# Output of a DFT surrogate for known or invented materials (not calculations)

| Compound | Symmetry | System | Functional | Remark | (+1/0) level relative to the valence band maximum [eV] |
|---|---|---|---|---|---|
| LuY7O12 | C2/c | Zr at the Y position | ML-r2SCAN with HSE06 band edges | further charges may be stable | 4.96 |
| Sr2ScSiP | P21/m | Sc vacancy | ML-DFT-HSE06 | further charges may be stable | 0.61 |
| Ga2GeSbAs | Imm2 | O on As's site | ML-DFT-HSE06 | further charges may be stable | 0.25 |
| Sr3MgPtO6 | R-3c | N at the O position | ML-DFT-HSE06 | further charges may be stable | 0.87 |
| SiC | R3m | H interstitial | ML-r2SCAN with HSE06 band edges | further charges may be stable | 2.14 |
| PrSc5SiRh8O23 | P2_1/m | O self-interstitial | ML-r2SCAN with HSE06 band edges | further charges may be stable; 4f levels left out | 0.53 |
| SrY2Si3O10 | P-1 | Zr at the Y position | ML-DFT-HSE06 | further charges may be stable | 5.54 |
| Rb8ZrMo6O24 | C2/m | vacancy on the O sublattice | ML-DFT-HSE06 | further charges may be stable | 4.10 |
| Sr2WN3 | P-1 | H interstitial | ML-r2SCAN with HSE06 band edges | further charges may be stable | 1.07 |
| GaAl3As4 | P-43m | As on Ga's site | ML-r2SCAN+rVV10 with HSE06 band edges | further charges may be stable | 1.03 |
| C14H16N2 | P2_1/c | vacancy on the N sublattice | ML-r2SCAN+rVV10 with HSE06 band edges | further charges may be stable | 0.55 |